Na2S (sodium monosulfide) [Fm-3m], point defect N_S / ML-r2SCAN with HSE06 band edges (remark: further charges may be stable) / acceptor ionization energy (0/−1): 2.76 eV
MgSnAsP [I212121], Co on Sn's site / ML-r2SCAN+rVV10 with HSE06 band edges (remark: further charges may be stable) / acceptor ionization energy (0/−1): 0.71 eV
BaSrMg4P4 [P-4m2], Li on Sr's site / ML-DD-RSH-CAM (remark: further charges may be stable) / acceptor ionization energy (0/−1): 0.16 eV
Tb3GaO6 [R-3], point defect Tb_i / ML-r2SCAN with HSE06 band edges (remark: further charges may be stable; 4f levels left out) / acceptor ionization energy (0/−1): 4.88 eV
MnFeIn2O6 [P2_1/c], point defect N_O / ML-r2SCAN with HSE06 band edges (remark: further charges may be stable) / acceptor ionization energy (0/−1): 1.04 eV
ordered Hf0.75Zr0.25O2 [I-42m], point defect Sc_Hf / ML-hybrid DFT (HSE06) (remark: further charges may be stable) / acceptor ionization energy (0/−1): 0.79 eV
Mg4Se3S [Pmn21], Li on Mg's site / ML-DD-RSH-CAM (remark: further charges may be stable) / acceptor ionization energy (0/−1): 1.39 eV
AlTaO4 (aluminum orthotantalate) [C2/m], point defect Mg_Al / ML-r2SCAN with HSE06 band edges (remark: further charges may be stable) / acceptor ionization energy (0/−1): 1.17 eV
AgMg2InS4 [I-42m], point defect F_S / ML-DD-RSH-CAM (remark: further charges may be stable) / acceptor ionization energy (0/−1): 2.78 eV
ordered In0.25Ga0.75N [P3m1], point defect C_N / ML-r2SCAN with HSE06 band edges (remark: further charges may be stable) / acceptor ionization energy (0/−1): 0.56 eV
cubic aluminium trifluoride, point defect Va_F / ML-DD-RSH-CAM (remark: further charges may be stable) / acceptor ionization energy (0/−1): 9.34 eV
CaAgCuCl4 [P4/mmm], Cu vacancy / ML-r2SCAN with HSE06 band edges (remark: further charges may be stable) / acceptor ionization energy (0/−1): 0.68 eV
Ca2Mg2GeSi [P4mm], B on Ge's site / ML-DD-RSH-CAM (remark: further charges may be stable) / acceptor ionization energy (0/−1): 0.00 eV
CsNa2Ag3Sb2 [R-3m], point defect Sr_Ag / ML-hybrid DFT (HSE06) (remark: further charges may be stable) / acceptor ionization energy (0/−1): 1.27 eV
BaZrN2 [P4/nmm], Ni on Zr's site / ML-hybrid DFT (HSE06) (remark: further charges may be stable) / acceptor ionization energy (0/−1): 0.67 eV
AgInO2 (silver indium oxide) [P6_3/mmc], point defect Va_Ag / ML-r2SCAN with HSE06 band edges (remark: further charges may be stable) / acceptor ionization energy (0/−1): 0.18 eV